Estimated by a model fitted to DFT

Task: estimate the ML-estimated r2SCAN+rVV10 result for a NbIr(100)/Mo2C(111) stack.
Answer: ideal work of separation (W_sep) 5.08 J/m^2

Q: What does ML-estimated r2SCAN+rVV10 give for Pm-3m TiRe(110) on P63/mmc NiSb(10-10)?
A: The ideal work of separation (W_sep) is 2.72 J/m^2.

Task: estimate the ML-estimated r2SCAN+rVV10 result for a ScAl3(100)/BaSnO3(100) stack (remark: this method failed a lab check: work of separation).
Answer: ideal work of separation (W_sep) 2.86 J/m^2

Task: estimate the ML-estimated r2SCAN+rVV10 result for a V2GaC(0001)/Ag(111) stack.
Answer: ideal work of separation (W_sep) 3.56 J/m^2

Task: estimate the ML-estimated r2SCAN+rVV10 result for a TiRu(100)/SrPd2(100) stack.
Answer: ideal work of separation (W_sep) 3.45 J/m^2

Task: estimate the ML-estimated r2SCAN+rVV10 result for a Pt3Ge2(001)/KLaO2(0001) stack (remark: this method failed a lab check: work of separation).
Answer: ideal work of separation (W_sep) 0.61 J/m^2

Task: estimate the ML-estimated r2SCAN+rVV10 result for a CdCl2(0001)/BaS3(101) stack.
Answer: ideal work of separation (W_sep) 0.26 J/m^2

Task: estimate the ML-estimated r2SCAN+rVV10 result for a NdSb(100)/TaAs(001) stack.
Answer: ideal work of separation (W_sep) 2.11 J/m^2

Q: What does ML-estimated r2SCAN+rVV10 give for Pm-3m NdZn(110) on Fm-3m BaSe(100) (remark: this method failed a lab check: work of separation)?
A: The ideal work of separation (W_sep) is 0.76 J/m^2.

Q: What does ML-estimated r2SCAN+rVV10 give for a TaB(010)/tetragonal GeO2(100) stack (remark: this method failed a lab check: work of separation)?
A: The ideal work of separation (W_sep) is 3.88 J/m^2.

Task: estimate the ML-estimated r2SCAN+rVV10 result for Pmn21 Ag3PSe4(010) on I4122 CdAs2(100).
Answer: ideal work of separation (W_sep) 0.56 J/m^2

Task: estimate the ML-estimated r2SCAN+rVV10 result for R-3m AgInO2(01-12) on P4/nmm BaZrN2(001).
Answer: ideal work of separation (W_sep) 1.02 J/m^2